formula	theory	remark	result
Pb<sub>0.5</sub>Ba<sub>0.5</sub>HfO<sub>3</sub>/LaIn<sub>0.25</sub>Ga<sub>0.75</sub>O<sub>3</sub> grown on Ba<sub>0.5</sub>Pb<sub>0.5</sub>SnO<sub>3</sub>(001)	an ML model of a dielectric-dependent hybrid + SOC	this method failed a lab check	conduction band offset (second layer relative to the first layer) 0.3 eV
Co<sub>3</sub>Os/amorphous HfO<sub>2</sub> interface	ML-DFT-r2SCAN	a learned potential made the glass	W<sub>sep</sub> (unrelaxed) 2.2 J m-2